Machine-learning estimates, not calculations

Q: What does estimated HSE give for Ca on Zr's site next to S on O's site in monoclinic ZrO2 (space group P21/c)?
A: The association energy (positive if bound) for Ca_Zr^{0} + S_O^{6+} → (Ca_Zr-S_O)^{6+} is 1.68 eV.

Task: estimate the ML-estimated HSE result for the S_Ge–Zr_Ge center in diamond-cubic Ge (space group No. 227).
Answer: association energy (positive if bound) for S_Ge^{+} + Zr_Ge^{0} → (S_Ge-Zr_Ge)^{+} 0.77 eV